Machine-learning estimates for materials that may not exist (not calculations):

According to ML-r²SCAN+U, monoclinic Ti$_{2}$Mo$_{3}$Ni$_{3}$O$_{16}$ (space group Cm, #8) has a net spin moment of 0.001 Bohr magnetons per atom.
According to ML-DFT (r2SCAN), the monoclinic CuYSrS$_{3}$ (001) surface (space group P2$_{1}$/m, #11) (from the bulk band edges) has an electron affinity χ of 3.06 eV.
At the ML-r²SCAN with HSE06 band edges level, a film of platinum monogermanide on gallium nitride (10-10) (remark: this method failed a lab check) shows a p-type Schottky barrier height of 2.09 eV.
According to ML-r²SCAN+U, triclinic NiSbF$_{5}$ (space group P-1, #2) has a CB1–CB2 separation within the CBM spin channel of 0.11 eV.
At the ML-r²SCAN shifted to the HSE06 gap level, hexagonal Rb$_{7}$FrH$_{24}$ (space group P6$_{3}$/mmc, #194) shows an Abbe no. of 19.5.
At the ML-DFT (r2SCAN) level, tetragonal Ga$_{2}$Nb$_{5}$Ge (space group I4/mcm, #140) shows an unscreened free-carrier plasma energy ħω_p of 2.97 eV.
According to ML-DFT (r2SCAN), tetragonal VIrSrAs$_{2}$ (space group I-4m2, #119) has a dip position in the reflection spectrum of 566 nm.
According to ML-DFT (r2SCAN), monoclinic ZnOsHf$_{2}$ (space group P2$_{1}$/m, #11) has a Fermi-level spin polarization of 3 %.
According to ML-DFT (r2SCAN), monoclinic Sn$_{2}$ZnBaCu$_{4}$S$_{8}$ (space group C2, #5) has a F$_{vib}$(298 K) of -21 meV/atom.
According to ML-DFT (r2SCAN), Ba3ZnPdO6 (space group R-3c) (at 300 K) has a frequency below which phonons contribute 50% of κ$_{L}$ of 50.1 cm-1.
According to ML-r²SCAN and r²SCAN+rVV10, trigonal Bi$_{2}$Pb$_{2}$S$_{5}$ (space group P-3m1, #164) has a maximum polar LO phonon wavenumber of 263 cm-1.
According to ML-DFT (r2SCAN), tetragonal AgAuMgNi (space group P4mm, #99) has a reflectance at a wavelength of 550 nm of 61.6 %.